Rough figures, taken from calculations and perturbed at random

At the approximate hybrid DFT (HSE06) level, He migration by the interstitial mechanism in ZnTe [F-43m] (zinc-blende, charge 0) shows an energy barrier for three-dimensional migration of 0.27 eV.

According to approximate hybrid DFT (HSE06), vacancy-assisted diffusion of substitutional Ca on Ga sites in GaSb (q = -4) (remark: The guest and the vacancy have formal charges of one sign, so they may repel, and be kept together only by the definition) has an energy barrier for three-dimensional migration of 1.9 eV.